A fitted model's guesses for known or invented materials (not simulated directly)

[ML-r2SCAN+rVV10] Cr(110) on B-ended Ta2B(001) (CuAl2 structure) (remark: this method failed a lab check): work of separation = 4.8 J/m²
[ML-r2SCAN+rVV10] a-Si-Sr-Al-O (cation ratio Si:Sr:Al = 47:27:26) (remark: a learned potential made the glass): density = 3.1 g/cm³
[ML-r2SCAN+rVV10] Ga5Sn3KSe10I2(1 0 1) slab (P1): surface energy = 0.4 J/m2
[ML-r2SCAN+U] CoNaO2 (Pna2_1) (remark: without LO-TO splitting): highest zone-center phonon frequency = 694 cm-1
[ML-r2SCAN+rVV10] C20H32O6 (C2): mean electron effective mass = 6 m_e
[ML-r2SCAN] V2H (P-3m1): bulk modulus = 184 GPa
[ML-r2SCAN+rVV10] MgSrBaF6(10-11) slab (P-3m1): ionization energy = 7.9 eV
[ML-r2SCAN] Pt9Ni3Co2 (P2/m): bulk modulus = 237 GPa
[ML-r2SCAN] FeLaGe3 (P6_3/mmc), Fe–Ge antisite pair, charge: 0: energy to exchange two nearby atoms = 2.0 eV
[ML-r2SCAN+rVV10] amorphous Sn44Zn28Ta18Si10 oxide (remark: a learned potential made the glass): Young's modulus = 107 GPa
[ML-HSE06] Zn4V2O9 (P21), Al on Zn's site (remark: further charges may be stable): transition level above valence band (+1/0) = 2.8 eV
[ML-r2SCAN] ZnK2SiO4 (Pmn2_1): hole mass = 5 m_e
[ML-r2SCAN] Rb3AgS2 (R-3c), (11-20) surface: ionization energy = 2.9 eV
[ML-r2SCAN+rVV10] Mg10Te2Se3S5 (P-3) (remark: without LO-TO splitting): highest zone-center phonon frequency = 378 cm-1
[ML-r2SCAN with HSE06 band edges] Ba2Ge (Pnma), Mg-on-Ba substitution, growth conditions giving the lowest defect formation energy (remark: further charges may be stable): formation energy with Fermi level in mid gap = 0.5 eV
[ML-r2SCAN+rVV10 with HSE06 band edges] RaNa2P2 (I4/mmm), Se-on-P substitution (remark: further charges may be stable): transition level above valence band (+1/0) = 0.5 eV
[ML-r2SCAN+rVV10] double-layer OTe2 (remark: this method failed a lab check): work of separation = 0.38 J/m²
[ML-r2SCAN] MgCd2V2O8 (P21/c): static dielectric constant = 12
[ML-r2SCAN with HSE06 band edges] Mn5Si3/GaN(0001) Schottky contact (remark: this method failed a lab check): electron barrier = 0.8 eV
[ML-HSE06+SOC] junction between AlAs0.4375Sb0.5625 and GaAs0.3125Sb0.6875, pseudomorphic on GaSb(001) (remark: this method failed a lab check): electron barrier from the first layer into the second = -0.5 eV
[ML-HSE06] a-Mg22.7Si19.3O51.7N6.4 (remark: a learned potential made the glass): estimated gap with tail states = 4.5 eV
[ML-r2SCAN with HSE06 band edges] Bi2Ni2Ga6As4Se7 (P-1), missing Se atom (remark: further charges may be stable): transition level above valence band (0/-1) = 0.6 eV
[ML-r2SCAN+rVV10] amorphous indium-germanium-tellurium (21 at.% In, 11 at.% Ge and 68 at.% Te) (remark: a learned potential made the glass): formation energy = -0.1 eV/atom
[ML-r2SCAN] a-Si25Hf13.5O30.8N30.8 (remark: a learned potential made the glass): static dielectric constant = 11